Output of a DFT surrogate for possibly hypothetical materials (not first-principles results)

ML-r2SCAN shifted to the HSE06 gap run on hexagonal Zn2MgO3 [P63mc, hexagonal] finished: energy at which direct absorption first reaches 10 per micrometre = 4.10 eV
ML-r²SCAN run on orthorhombic Sn2Cu2Sc2Mg [Imma, orthorhombic] finished: dielectric loss factor ε″ at 633 nm wavelength = 20.3
ML-r²SCAN run on orthorhombic Sc3PtSr [Pnma, orthorhombic] finished: DOS(E_F) = 0.91 per eV per atom
ML-r²SCAN run on orthorhombic Ba2Si5N8 [Pmn21, orthorhombic], temp. 300 K finished: frequency at which the normalised accumulated lattice thermal conductivity reaches 50% = 68.7 1/cm
ML-r²SCAN run on hexagonal Cu4Ni6Mg [P-6m2, hexagonal] finished: rms electron group velocity at E_F = 3.20 ×10⁵ m/s
ML-r²SCAN run on tetragonal Cu3Sc5 [P4/mmm, tetragonal] finished: width of the photon-energy range with hyperbolic dispersion = 0.000 eV
ML-r²SCAN run on CaAgPO4 [Pc] finished: cohesive energy per atom = 5.20 eV/atom
ML-r²SCAN run on cubic B12Ir6Ca [Im-3, cubic] finished: Debye temperature = 485 K
ML-r2SCAN+rVV10 run on orthorhombic ThRaBr6 [Pmma, orthorhombic] finished: phonon contribution to the Helmholtz free energy (T = 200 K) = -22.4 meV atom⁻¹
ML-r²SCAN run on hexagonal ReIr3Sc2 [P63/mmc, hexagonal] finished: intensity reflection coefficient at 650 nm = 58.1 %
ML-r2SCAN+rVV10 run on rhombohedral ZrHfAsTe [R3m, rhombohedral] finished: Young modulus = 129 GPa
ML-r²SCAN run on BaScCu2Si2 [P-3m1] finished: Young modulus = 117 GPa
ML-r²SCAN run on orthorhombic Pd3Y4Ge12 [Pmm2, orthorhombic] finished: maximum Drude plasma frequency = 4.90 eV
ML-r2SCAN shifted to the HSE06 gap run on monoclinic La4RbCs2Br6F9 [P21, monoclinic] finished: double refraction for 589 nm light = 0.034
ML-r²SCAN run on monoclinic lead chloride phosphate [P21, monoclinic] finished: predicted lowest direct bandgap including spin-orbit interaction = 3.65 eV
ML-r²SCAN run on La3Al9Zn3Si4O4 [R-3m] finished: interband contribution to ε_2 at 0.75 eV = 12.8
ML-r²SCAN run on orthorhombic Tl6Sc5 [Immm, orthorhombic] finished: absorption cross section per unit volume of a small sphere in water from 700 to 1350 nm = 5.02 μm²/μm³
ML-r2SCANh run on Ra2Mo3O11 [P-1] finished: energy of the lowest non-ferromagnetic order relative to the ferromagnetic state = -2 meV per magnetic atom
ML-r²SCAN run on cubic Ga2Ge2O7 [Fd-3m, cubic] finished: band-gap shift per unit pressure = 60 meV/GPa
ML-r²SCAN run on orthorhombic lithium tetrafluoroaurate [Fddd, orthorhombic] finished: average sound velocity = 1.91 km/s
ML-r²SCAN run on rhombohedral Al17Zr2 [R-3m, rhombohedral] finished: Young modulus = 91 GPa
ML-r2SCAN+U run on cubic Cr3B7O13Cl finished: phonon contribution to the Helmholtz free energy (T = 1000 K) = -76 meV atom⁻¹
ML-r²SCAN run on orthorhombic Rh2Y2O5 [Imma, orthorhombic] finished: plasmonic FOM (−Re ε/Im ε) at 633 nm = 0.00
ML-r²SCAN run on triclinic Ga3ZnCu [P1, triclinic] finished: Fermi-level DOS including spin-orbit effects = 0.276 per eV per atom